Surrogate-model predictions for known or invented materials.

With ML-r2SCAN+rVV10, we obtain for MoTe2 monolayer/Bi (01-12) an unrelaxed W_sep of 0.4 J m-2.
Calculations on a dilute Fe solute in Eu (Im-3m) with ML-r²SCAN yield an enthalpy of solution from the pure element of 1.4 eV.